Cs3B7O12 (space group R-3) / ML-r2SCAN+rVV10 / theoretical density: 3.57 g/cm3
Sr2RhZrCl6 (space group C2/m) / ML-DFT (r2SCAN) / theoretical density: 3.57 g/cm3
Ta9Nb9Ge2 (space group I41/a) / ML-DFT (r2SCAN) / theoretical density: 12.2 g/cm3
Ce2Au2Sn (space group Immm) / ML-DFT (r2SCAN) / theoretical density: 10.3 g/cm3
Cr2In2CuTe10 (space group P2) / ML-DFT (r2SCAN) / theoretical density: 6.13 g/cm3
Fr2KAsF6 (space group Fm-3m) / ML-DFT (r2SCAN) / theoretical density: 5.43 g/cm3
Ca2Bi3 (space group Immm) / ML-r2SCAN+rVV10 / theoretical density: 7.39 g/cm3
Hg2CdS2Se (space group Cmc21) / ML-r2SCANh / theoretical density: 6.80 g/cm3
PrIr4B4 (space group P4_2/n) / ML-DFT (r2SCAN) / theoretical density: 13.5 g/cm3
Ca24Nb7VO32 (space group Pm-3m) / ML-r2SCAN+U / theoretical density: 4.18 g/cm3
YRhLa5 (space group P4/mmm) / ML-DFT (r2SCAN) / theoretical density: 6.22 g/cm3
Hf5Ge2Zr3O20 (space group I-4) / ML-DFT (r2SCAN) / theoretical density: 8.35 g/cm3
Ca4MgBeO6 (space group Imm2) / ML-DFT (r2SCAN) / theoretical density: 3.33 g/cm3
KHg3Sn (space group P4/nmm) / ML-DFT (r2SCAN) / theoretical density: 8.57 g/cm3
Fr2CeUS6 (space group Fm-3m) / ML-r2SCAN+rVV10 / theoretical density: 5.74 g/cm3
NiOs2O5 (space group Cmc2_1) / ML-r2SCAN+U / theoretical density: 9.9 g/cm3
Sc3PdZn3Al2 (space group P-62m) / ML-DFT (r2SCAN) / theoretical density: 5.12 g/cm3
Fe5NiC2 (space group I4/mcm) / ML-DFT (r2SCAN) / theoretical density: 7.49 g/cm3
Cs2Ta2Te5 (space group Imma) / ML-DFT (r2SCAN) / theoretical density: 5.92 g/cm3
Cu2Te3 (space group R-3c) / ML-DFT (r2SCAN) / theoretical density: 7.10 g/cm3
Sr3Cu9Si2 (space group Immm) / ML-DFT (r2SCAN) / theoretical density: 5.90 g/cm3
Y2AlSn (space group Amm2) / ML-DFT (r2SCAN) / theoretical density: 5.05 g/cm3
NaPtAsSeS (space group P2_1) / ML-DFT (r2SCAN) / theoretical density: 5.94 g/cm3
TiFe7P2O16 (space group P1) / ML-r2SCAN+U / theoretical density: 4.33 g/cm3
Zr3Sc3Ti3Ge4Pt4 (space group Imm2) / ML-DFT (r2SCAN) / theoretical density: 8.77 g/cm3
SrZn2O2 (space group P-3m1) / ML-r2SCAN+rVV10 / theoretical density: 5.40 g/cm3
lanthanum orthotellurate (space group P321) / ML-HSE06+D3 / theoretical density: 6.27 g/cm3
La2PdNiMn4 (space group Amm2) / ML-DFT (r2SCAN) / theoretical density: 7.01 g/cm3
In4Pt3 (space group R-3m) / ML-DFT (r2SCAN) / theoretical density: 11.8 g/cm3
BaHgSi (space group F-43m) / ML-DFT (r2SCAN) / theoretical density: 6.80 g/cm3
CaZr6Ga7Pt2 (space group Immm) / ML-DFT (r2SCAN) / theoretical density: 8.08 g/cm3
Lu6Y4Te15 (space group R-3c) / ML-HSE06+D3 / theoretical density: 6.86 g/cm3